Estimates, from a fitted model

For each compound: ML-estimated atomic volume [Å³]; ML-estimated Young modulus [GPa]
MgZrS₃, 20.6, 89
Ga₁₁SCl₁₁, 25.4, 25.6
BaMoH2Br2O9, 14.54, 40.1
KLuCl₄, 29.4, 22.1
Al₉Ga₂Ge₄HO₂₄, 10.24, 233
Ba₄HfZr₃O₁₂, 14.71, 245
ZrV₂H₂O₆, 9.82, 165
SrMn₁.₅₁Cr₀.₄₉BiO₆, 12.55, 132
CrSe5, 24.1, 32.5
GeCuCl2O8, 14.35, 41.2
CsYbP₂H₂O₈, 13.53, 70
Na2H9C6S4BrO2, 13.67, 16.3
CsHfOs, 30.5, 44.0
CeNi₂Al, 16.94, 96
Yb2MgSi2, 21.3, 103
IrS, 15.41, 183
Cs₃PdSb₆CdF₂₇, 18.02, 24.0
KBiSeCl2O4, 20.4, 30.3
Y₂SiPd (F4̄3m, No. 216), 22.3, 105
SnBr₆C₂SOF₂, 27.3, 10.6
BaCo₂Ge₉, 18.56, 119
Ca₅H₈N₂Se₂O₅F₆, 12.07, 51
Ge₂Te₅, 31.0, 33.7
Lu3CuGeSe7, 22.7, 76
Hf₀.₉Mn₀.₁O₂, 11.46, 251
Lu₄NiAu, 23.3, 78
Ge6H5HoO8, 13.75, 49.6
HfH₅C₅F₃, 11.29, 20.8
SrZnB₂O₅ (P2₁/c, No. 14), 11.66, 88
VSbAu, 19.55, 96
InClO, 19.05, 56
AsH7C4O8, 10.16, 18.4